These calculated values have been blurred a little, so none is exact.

The metastable transition level ε(2+/1+) measured from the VBM obtained with approximate r2SCAN for the complex formed by a lanthanum substitutional on hafnium and a carbon substitutional on oxygen in HfO4Zr (Pc, atomically ordered alloy) is 2.2 eV.
In the case of the P21/c Bi2O3(010)/P63/mmc InGaO3(0001) heterojunction, the hole barrier from Bi2O3 into InGaO3 from approximate r2SCAN+rVV10 with HSE06 band edges is 1.7 eV.
Our approximate r2SCAN estimate of the E_seg at the most stable site for the Hg impurity in Ru at T = 600 K is -1.10 eV.
The approximate r2SCAN+rVV10 value of the rigid work of separation for single-layer Bi2Te3 supported on Re(10-10) (remark: the sheet didn't stay whole) is about 3.5 J/m2.
The hole barrier from In0.0625Al0.9375As into AlAs0.5625P0.4375 obtained with approximate HSE06 + SOC for an Al0.9375In0.0625As/AlP0.4375As0.5625 heterostructure, coherently strained to (001)-oriented GaAs is 0.49 eV.
With approximate HSE06, the transition level ε(1+/0) measured from the VBM for the complex formed by interstitial carbon and a substitutional bismuth atom in diamond cubic Si (remark: the host may rearrange around Bi_Si–C_i(0)) is 0.5 eV.
In the case of Sc_Al or Sc_Ga at the Al0.25Ga0.75N/GaN(0001) interface (2.85 x 10^14 cm^-2), the ΔE_seg (GaN bulk → interface) from approximate r2SCAN is about 0.04 eV.
Within approximate r2SCAN, the transition level ε(0/1−) measured from the VBM for the complex formed by a silicon interstitial and a substitutional antimony atom in Si-I (remark: the host may rearrange around Sb_Si–Si_i(-1)) comes to 0.5 eV.
Question: For zirconium interstitial migration in Ga2O3 (C2/m, β-phase, 4+ charge state) (remark: In r2SCAN a form with the displaced host atom further from the guest, or the host further rearranged, lies up to 0.2 eV below the lowest compact form), what is the ΔE_m ([0 1 0] direction) in approximate HSE06? Answer: 1.54 eV.
Going by approximate r2SCAN, the energy of partitioning from GaAs into In0.5Ga0.5P for Sn in place of Ga or In at the interface of In0.5Ga0.5P on GaAs(001) (1.56×10¹⁴ per cm²) should be about 0.08 eV.
Evaluating the highest TS energy among impurity hops for vacancy-assisted diffusion of substitutional oxygen on fluorine sites in CaF2 (Fm-3m, fluorite-type, neutral charge state) with approximate r2SCAN gives about 0.98 eV.
We report the approximate r2SCAN+rVV10 with HSE06 band edges electron barrier from MoSeS into PtSeTe for a PtSeTe/MoSeS heterobilayer as about 0.48 eV.
For the complex formed by an yttrium substitutional on zirconium and a silicon substitutional on zirconium in monoclinic O2Zr (P21/c) (remark: some electrons of Si_Zr–Y_Zr(-3) may be the host's own), we find the approximate HSE06 metastable transition level ε(2−/3−) measured down from the CBM to be about -0.33 eV.
The approximate r2SCAN (Ansatz, on a learned potential's structure, mesh ang: 32) grain boundary segregation energy per defect for a Σ5(210) GB in Ir with Cl substituted at the compressed site is about -1.77 eV.
